Output of a DFT surrogate for known or invented materials (not simulated directly):

With ML-r2SCAN, we obtain for TmRu4P3 (space group P4/mmm) an interband ε2 (1.5 eV) of 12.6.
With ML-r2SCAN, we obtain for N4Ta3Ti (space group P2_1/m) a sunlight absorbed by an opaque piece of 24.4 %.